About these data: all values are estimated by a machine-learned model of the named method and are neither calculated nor measured. Some random noise has been added.

This section concerns the first-neighbour pair formed by a single Ru interstitial and Ba substituting for Si in Si (remark: all defects neutral), whose defect-defect binding energy in ML-estimated HSE06 is 2.8 eV.
The ML-estimated HSE06 value of the interstitial binding energy (relative to the existing neutral cluster and a distant neutral interstitial, positive if bound) for a single N interstitial trapped by a vacancy decorated with two S on adjacent substitutional sites in Ge is 2.07 eV.
If ML-estimated HSE06 is used for a substitutional Pd atom as a nearest neighbour of an extra vanadium atom between lattice sites in silicon (remark: all defects neutral), the resulting pair binding energy is 1.3 eV.
What does ML-estimated HSE06 give for the interstitial-to-cluster binding energy of the defect in Ge made by adding an interstitial N atom to the P2V cluster (remark: all defects neutral)? about 2.51 eV.
With ML-estimated HSE06, the total neutral-cluster binding energy for the vacancy-dopant cluster Sb3GaV in silicon is 6.1 eV.
For Nb at an interstitial site trapped by the dopant-decorated vacancy Te2V in Ge (remark: all defects neutral), the interstitial-to-cluster binding energy at the ML-estimated HSE06 level of theory is 2.1 eV.
Note on the Te2Se2V cluster in germanium: total neutral-cluster binding energy with ML-estimated HSE06 is 9.1 eV.
Turning to the vacancy-centred Sn3V cluster in Ge (Fd-3m), the ML-estimated HSE06 overall cluster binding energy (all species neutral, positive when more stable than the fully separated parts) amounts to 1.7 eV.
The ML-estimated HSE06 number for the defect-pair binding energy (all species neutral, positive for attraction) of the Cr_Ge substitutional defect as a nearest neighbour of a single Ru atom replacing Ge in SiGe (F-43m) is about 0.4 eV.
The ML-estimated HSE06 value of the pair binding energy (neutral charge states, negative if unbound) for a single Hf interstitial next to the Ta interstitial in silicon is 1.59 eV.
Going by ML-estimated HSE06, the binding energy (cost of moving the two defects far apart, all species neutral) for the H interstitial next to the Br-on-Ge substitution in SiGe, ordered as zinc blende (the real alloy is random) should be 2.1 eV.
Method: ML-estimated HSE06; property: binding energy (neutral pair relative to its separate neutral parts, positive if bound); structure: an interstitial Sc atom and interstitial F in adjacent positions in the Si lattice; value: 1.4 eV.
We report the ML-estimated HSE06 defect-defect binding energy for the 1NN complex of a substitutional S atom with Nb at a site normally held by Si in silicon (remark: all defects neutral) as about 2.08 eV.
The predicted pairwise binding energy for a single Mn interstitial paired with one Fe atom in place of a host Si atom at nearest-neighbour distance in SiGe (F-43m) (remark: all defects neutral), using ML-estimated HSE06, is 2.12 eV.
Evaluating the total complex binding energy (summed formation energies of the neutral constituents minus that of the neutral cluster) for a vacancy with one N and one As on neighbouring lattice sites in Si with ML-estimated HSE06 gives 4.0 eV.
Next is one Li atom in an interstitial position trapped by a single Sb3V defect in silicon (remark: all defects neutral), where ML-estimated HSE06 puts the interstitial trapping energy at 1.52 eV.
Note on substitutional Sc adjacent to substitutional Mg on the Si site in silicon: neutral complex binding energy with ML-estimated HSE06 is 2.42 eV.
